Learned estimates of DFT results for known or invented materials (not first-principles results)

1. AgMg₂SnSe₄ [I4̄2m]: ML-r²SCAN absorptive part of the interband relative permittivity at 2 eV 1.71
2. Sc15In16AsO48 [R3]: ML-r²SCAN density of states effective mass of holes 13.0 m0
3. Rb₁₂Sc₆Ti₄Te₈O₃ [I4mm]: ML-r2SCAN+rVV10 reflectance (λ = 550 nm) 21.9 %
4. CeNBr [P4/nmm]: ML-r2SCAN+rVV10 atomization energy per atom 5.65 eV atom⁻¹
5. GaSb (001) covered by ZrGa₂: ML-r2SCAN with HSE06 band edges (remark: this method failed a lab check) Schottky barrier to the valence band 0.22 eV
6. Sr₄BiAsAt₂ [P2/m]: ML-r2SCAN with spin–orbit coupling r2SCAN gap with SOC 0.86 eV
7. CuFe₄TiS₈ [F4̄3m]: ML-r²SCAN maximum local magnetic moment 3.41 μ_B
8. glassy Ba₀.₅₅Ga₀.₃₄Ti₀.₁₁O₁.₂₈: ML-r2SCAN with HSE06's shift (remark: a learned potential made the glass; this method failed a lab check) refractive index at 633 nm 1.890